Estimated by a model fitted to DFT

{"compound": "sinoite (disilicon dinitride oxide)", "system": "Sn–K complex (Sn_Si–K_i)", "method": "ML-estimated HSE06", "remark": "shallow levels aren't counted", "transition level ε(+/-) measured from the VBM [eV]": 3.93}